{"formula": "sodium tantalum titanium oxide NaTaTiO₅", "sg": "#15", "xc": "ML-r²SCAN shifted to the HSE06 gap", "static index of refraction (electronic only)": 2.0}
{"formula": "Yb4Mg9Tc2H28", "sg": "Cc", "xc": "ML-r²SCAN shifted to the HSE06 gap", "static index of refraction (electronic only)": 2.3}
{"formula": "lanthanum thorium nitride LaTh₃N₆", "sg": "#11", "xc": "ML-r²SCAN shifted to the HSE06 gap", "static index of refraction (electronic only)": 2.8}
{"formula": "C₁₇H₁₅ClO₃Se", "sg": "#2", "xc": "ML-r²SCAN+rVV10 shifted to the HSE06 gap", "static index of refraction (electronic only)": 1.8}